# Values estimated by a neural network for possibly hypothetical materials

With ML-DFT (r2SCAN), we obtain for Li4Fe3Si3O12Br (P21) an electronic dielectric constant of 3.05.
Calculations on Na15TlAg2O12 (C2/m) with ML-DFT (r2SCAN) yield an electronic dielectric constant of 3.56.